# Output of a DFT surrogate for possibly hypothetical materials

ML-r2SCAN+rVV10 run on cubic silver (111) deposited on orthorhombic zirconium pentatelluride (010) (remark: this method failed a lab check) finished: interfacial work of separation = 0.68 J/m²